Every entry in this file is a machine-learned estimate of what the listed functional would return, not a calculated or measured result. Some random noise has been added.

When a vacancy with four Sb on neighbouring lattice sites in Si with the N interstitial attached is treated with surrogate HSE06, the interstitial binding energy (relative to the existing neutral cluster and a distant neutral interstitial, positive if bound) is 0.50 eV.
With the surrogate r2SCAN functional, the segregation energy (final minus initial energy as the dopant leaves the semiconductor interior for the best interface site) for an extra O atom between lattice sites at the boundary between Si(110) and a film of Al (remark: an idealized interface) works out to -0.8 eV.
Note that the surrogate r2SCAN best-site segregation energy (interface minus semiconductor interior) for a substitutional C atom sitting between the Zn (hcp) film and the Si(111) surface (remark: an idealized interface) is -0.4 eV.
Our surrogate HSE06 estimate of the neutral-pair binding energy for the Pt interstitial directly beside Ta on the Ge sublattice in SiGe (F-43m) is about 2.6 eV.
We consider the As3SbV complex in germanium, for which the surrogate HSE06 overall cluster binding energy (all species neutral, positive when more stable than the fully separated parts) is about 6.3 eV.
With the surrogate r2SCAN+rVV10 functional, the relaxed film-substrate work of separation for the Ti(0001)/Al-ended Ti2AlC(0001) (211 MAX structure) stack with a sheet density of 5.3e14 C atoms per cm² between the layers (remark: this method has passed no lab check, and failed one on pairs that react) works out to 3.3 J/m².
